Machine-learning estimates, not calculations

Formula; Functional; W_sep [J/m^2]
bcc Nb (110) deposited on perovskite Ti₃AlC (100); surrogate r2SCAN+rVV10; 4
cubic CuI (111)B deposited on rhombohedral Sb₂TeSe₂ (0001); surrogate r2SCAN+rVV10; 0.3